Surrogate-model predictions

Within ML-r²SCAN, carbon diffusing interstitially in tetragonal tin monoxide (neutral) is found to have a migration barrier of 1.2 eV.